Machine-learning estimates, not calculations

| compound | method | remark | result |
|---|---|---|---|
| hexagonal LaGa$_{2}$ (10$\bar{1}$2) on top of cubic GaSb (100) | surrogate r2SCAN+rVV10 | this method failed a lab check: work of separation | work of separation per unit area 1.97 J/m² |
| P-3m1 BaMg2Sb2(0001) on C2/m As2Te3(001) | surrogate r2SCAN+rVV10 | - | work of separation per unit area 0.46 J/m² |
| cubic LaS (100) on top of hexagonal Zr (0001) | surrogate r2SCAN+rVV10 | - | work of separation per unit area 1.85 J/m² |
| C2/m TaAs2(20-1) on Fm-3m TaN(100) | surrogate r2SCAN+rVV10 | - | work of separation per unit area 2.11 J/m² |
| P63/mcm Nb5N6(0001) on P63mc BeO(0001)A | surrogate r2SCAN+rVV10 | this method failed a lab check: work of separation | work of separation per unit area 3.66 J/m² |
| cubic CsPbBr$_{3}$ (110) on top of cubic AlSb (110) | surrogate r2SCAN+rVV10 | - | work of separation per unit area 0.48 J/m² |
| hexagonal PtSb (10$\bar{1}$0) on top of tetragonal Cu$_{2}$CdSiTe$_{4}$ (001) | surrogate r2SCAN+rVV10 | this method failed a lab check: work of separation | work of separation per unit area 0.61 J/m² |
| R-3m PtCoO2(0001) on Cm ScAl3N4(010) [wurtzite (11-20)] | surrogate r2SCAN+rVV10 | this method failed a lab check: work of separation | work of separation per unit area 4 J/m² |
| cubic LaNi$_{2}$ (111) on top of cubic NaI (100) | surrogate r2SCAN+rVV10 | this method failed a lab check: work of separation | work of separation per unit area 0.51 J/m² |
| P42/mnm MgF2(100) on R3c ZnSnO3(11-20) | surrogate r2SCAN+rVV10 | - | work of separation per unit area 2.05 J/m² |
| hexagonal Pt$_{2}$Ge (10$\bar{1}$1) on top of cubic LiGa (110) | surrogate r2SCAN+rVV10 | - | work of separation per unit area 2.64 J/m² |
| tetragonal ZrH$_{2}$ (112) on top of cubic Co$_{2}$MnGa (110) | surrogate r2SCAN+rVV10 | - | work of separation per unit area 2.92 J/m² |
| cubic Ac (110) on top of cubic ThRh$_{3}$ (111) | surrogate r2SCAN+rVV10 | - | work of separation per unit area 2.9 J/m² |
| Pm-3m Ba3SnO(110) on R-3m AgScO2(0001) | surrogate r2SCAN+rVV10 | this method failed a lab check: work of separation | work of separation per unit area 2.4 J/m² |
| film of Sc (0001) on Mo$_{5}$Si$_{3}$ (101) | surrogate r2SCAN+rVV10 | this method has passed no lab check, and failed one on pairs that react | interface separation energy 3.99 J/m² |
| cubic AlSb (110) on top of tetragonal GeO$_{2}$ (110) | surrogate r2SCAN+rVV10 | - | work of separation per unit area 1.27 J/m² |